Rough figures, taken from calculations and perturbed at random

{"formula": "beta-gallium oxide", "case": "carbon–gallium complex (C_O–Ga_i)", "xc": "approximate hybrid DFT (HSE06)", "remark": "C_O–Ga_i(+7) may not be converged; C_O–Ga_i(+6) may not be converged", "charge-state transition level (6+/7+) referenced to the VBM [eV]": 0.87}
{"formula": "monoclinic ordered Hf0.5Zr0.5O2", "sg": "#7", "case": "carbon–vacancy complex (CO–VO), ordered alloy", "xc": "approximate hybrid DFT (HSE06)", "charge-state transition level (4-/2-) referenced to the VBM [eV]": 5.27}
{"formula": "2H-WSe2", "sg": "P63/mmc", "case": "Cl on Se's site next to O on Se's site", "xc": "approximate hybrid DFT (HSE06)", "charge-state transition level (0/+) referenced to the VBM [eV]": 1.25}
{"formula": "orthorhombic HfO2 (hafnium oxide)", "sg": "#29", "case": "strontium–vacancy complex (SrHf–VO)", "xc": "approximate hybrid DFT (HSE06)", "charge-state transition level (-/0) referenced to the VBM [eV]": 4.82}
{"formula": "GaN (gallium nitride)", "case": "scandium–vacancy complex (ScGa–VGa)", "xc": "approximate hybrid DFT (HSE06)", "remark": "Sc_Ga–v_Ga can rearrange into a lower defect", "charge-state transition level (3-/2-) referenced to the VBM [eV]": 1.9}
{"formula": "cubic scandium oxide", "case": "magnesium–zirconium complex (MgSc–ZrSc)", "xc": "approximate hybrid DFT (HSE06)", "charge-state transition level (2-/0) referenced to the VBM [eV]": 5.45}
{"formula": "corundum (alumina)", "case": "gallium–hydrogen complex (Ga_Al–H_i)", "xc": "approximate hybrid DFT (HSE06)", "remark": "some electrons of Ga_Al–H_i(-2) may be the host's own; Ga_Al–H_i(-3) has rearranged away from the named sites; some electrons of Ga_Al–H_i(-3) may be the host's own", "charge-state transition level (3-/2-) referenced to the VBM [eV]": 7.94}
{"formula": "zinc-blende AlAs", "sg": "F-43m", "case": "Si on Al's site next to Si on Al's site", "xc": "approximate hybrid DFT (HSE06)", "charge-state transition level (0/2+) referenced to the VBM [eV]": 1.12}
{"formula": "α-quartz SiO2", "sg": "P3221", "case": "Al on Si's site", "xc": "approximate hybrid DFT (HSE06)", "charge-state transition level (-/0) referenced to the VBM [eV]": 1.21}
{"formula": "GaAs (gallium arsenide)", "case": "silicon–vacancy complex (SiAs–VGa)", "xc": "approximate hybrid DFT (HSE06)", "remark": "Si_As–v_Ga(0) can rearrange into a lower defect; Si_As–v_Ga can rearrange into a lower defect", "charge-state transition level (2-/0) referenced to the VBM [eV]": 0.37}
{"formula": "GaP (gallium phosphide)", "case": "vacancy–hydrogen complex (V_Ga–H_i)", "xc": "approximate hybrid DFT (HSE06)", "charge-state transition level (2-/-) referenced to the VBM [eV]": 1.02}
{"formula": "c-boron nitride", "case": "magnesium–vacancy complex (MgB–VB)", "xc": "approximate hybrid DFT (HSE06)", "remark": "Mg_B–v_B(0) can rearrange into a lower defect; Mg_B–v_B can rearrange into a lower defect", "charge-state transition level (-/0) referenced to the VBM [eV]": 2.34}
{"formula": "C", "sg": "Fd-3m", "case": "S on C's site next to Si on C's site", "xc": "approximate hybrid DFT (HSE06)", "charge-state transition level (-/0) referenced to the VBM [eV]": 4.9}
{"formula": "AlN (aluminum nitride)", "case": "silicon–vacancy complex (SiAl–VAl)", "xc": "approximate hybrid DFT (HSE06)", "charge-state transition level (+/2+) referenced to the VBM [eV]": 0.49}